- ScAuSn (F-43m), at 300 K: ML-r2SCAN meta-GGA % of heat-carrying phonon scattering from 4ph processes 5.08
- monoclinic YAgSeS (P21), for T = 300 K: ML-r2SCAN meta-GGA % of heat-carrying phonon scattering from 4ph processes 14.2
- KLi3Ga16Co4O32 (P-1), at 300 K: ML-r2SCAN+U % of heat-carrying phonon scattering from 4ph processes 6.7
- Ho2Se4O11 (C2/c), at 300 K: ML-r2SCAN meta-GGA % of heat-carrying phonon scattering from 4ph processes 10.6
- KBiO2 (C2/c), at 300 K: ML-r2SCAN meta-GGA % of heat-carrying phonon scattering from 4ph processes 11.7
- monoclinic Ba2SrAl2As4 (C2/m), for T = 300 K: ML-r2SCAN+rVV10 % of heat-carrying phonon scattering from 4ph processes 7.2
- rhombohedral SrCa(CO3)2 (R-3), for T = 300 K: ML-r2SCAN+rVV10 % of heat-carrying phonon scattering from 4ph processes 36.7
- rhombohedral HfZnP4S13 (R3), for T = 300 K: ML-r2SCAN meta-GGA % of heat-carrying phonon scattering from 4ph processes 15.1
- rhombohedral Ba2Sr3Ca20Te25 (R-3m), for T = 300 K: ML-r2SCAN+rVV10 % of heat-carrying phonon scattering from 4ph processes 8.3
- Li4Mg2Ta3GaO12 (R3), at 300 K: ML-r2SCAN meta-GGA % of heat-carrying phonon scattering from 4ph processes 10.6
- orthorhombic RbCrSnSe4 (Imma), for T = 300 K: ML-r2SCAN meta-GGA % of heat-carrying phonon scattering from 4ph processes 8.2
- monoclinic TlSrTaS4 (P21/m), for T = 300 K: ML-r2SCAN meta-GGA % of heat-carrying phonon scattering from 4ph processes 23.5
- orthorhombic CoNbO4 (Pnma), for T = 300 K: ML-r2SCAN+U % of heat-carrying phonon scattering from 4ph processes 2.68
- monoclinic Ta2Pd3Se8 (C2/c), for T = 300 K: ML-r2SCAN meta-GGA % of heat-carrying phonon scattering from 4ph processes 5.30
- CaMn2Ni9Bi4O24 (Cm), at 300 K: ML-r2SCAN+U % of heat-carrying phonon scattering from 4ph processes 3.87
- monoclinic Ir2(O2)F2 (C2/m), for T = 300 K: ML-r2SCAN meta-GGA % of heat-carrying phonon scattering from 4ph processes 5.52
- rhombohedral Ba7Ru(BO3)6 (R-3), for T = 300 K: ML-r2SCAN meta-GGA % of heat-carrying phonon scattering from 4ph processes 12.0
- Mg3Zn3S2O4 (P1), at 300 K: ML-r2SCAN meta-GGA % of heat-carrying phonon scattering from 4ph processes 7.3
- Cs3AsO4 (Pmn21), at 300 K: ML-r2SCAN meta-GGA % of heat-carrying phonon scattering from 4ph processes 24.3
- cubic KMn3BeF9 (Pm-3m), for T = 300 K: ML-r2SCAN+U % of heat-carrying phonon scattering from 4ph processes 19.1
- orthorhombic Gd2BHS4 (Pna21), for T = 300 K: ML-r2SCAN meta-GGA % of heat-carrying phonon scattering from 4ph processes 5.59
- monoclinic Y2FeIrO6 (P21/c), for T = 300 K: ML-r2SCAN+U % of heat-carrying phonon scattering from 4ph processes 7.2
- triclinic Rb7Na11In14GaBr47 (P-1), for T = 300 K: ML-r2SCAN+rVV10 % of heat-carrying phonon scattering from 4ph processes 17.4
- MgCdS2 (R3m), at 300 K: ML-r2SCAN+rVV10 % of heat-carrying phonon scattering from 4ph processes 16.2
- triclinic TiIn2O6 (P1), for T = 300 K: ML-r2SCAN+U % of heat-carrying phonon scattering from 4ph processes 7.8
- hexagonal Nd3TaO7 (P63/mcm), for T = 300 K: ML-r2SCAN meta-GGA % of heat-carrying phonon scattering from 4ph processes 9.7
- hexagonal Sr3(BO3)As (P63/mmc), for T = 300 K: ML-r2SCAN meta-GGA % of heat-carrying phonon scattering from 4ph processes 8.3
- tetragonal Mg2CuTeO6 (I4/m), for T = 300 K: ML-r2SCAN meta-GGA % of heat-carrying phonon scattering from 4ph processes 7.2
- cubic Ca8N4Se (F-43m), for T = 300 K: ML-r2SCAN meta-GGA % of heat-carrying phonon scattering from 4ph processes 4.97
- orthorhombic Al3O2F5 (Immm), for T = 300 K: ML-r2SCAN+U % of heat-carrying phonon scattering from 4ph processes 8.8
- triclinic CsMg2Al4BiS10 (P1), for T = 300 K: ML-r2SCAN meta-GGA % of heat-carrying phonon scattering from 4ph processes 14.4
- Y3ScO6 (R-3), at 300 K: ML-r2SCAN meta-GGA % of heat-carrying phonon scattering from 4ph processes 1.96